Estimates from a network trained on simulations for known or invented materials (not first-principles results)

Within ML-r2SCAN, c-BN(001) contacted by YIn3 is found to have a γ_int of 3.46 J m⁻². gallium phosphide (110) contacted by ruthenium aluminide was studied in ML-r2SCAN, where its γ_int equals 0.87 J m⁻².